Estimates, from a fitted model

# ML-estimated formation energy [eV/atom]
O8ReYb3 = -3.07
rubidium europium chloride (Rb3EuCl6) (space group Fm-3m, no. 225) = -2.34
Li2In = -0.26
lanthanum sodium thallium bromide (LaNaTl2Br6) = -1.63
hafnium nickel oxide (HfNi2O) = -1.34
HN3 = 0.43
AgP2NO3 = -1.53
SrTlClO4 = -1.26
Na7Pb2 intermetallic = -0.22
ClK2O6Sb = -1.15
FeSe0.0089S0.8811 = -0.53
gadolinium tungsten oxide (GdW3O9) = -2.48
Al0.32NbCu1.68 intermetallic = -0.13
CsCdBiCl6 = -1.42
Pd2Pt intermetallic = -0.02
Mn2La6Rb4Te9S4 = -1.69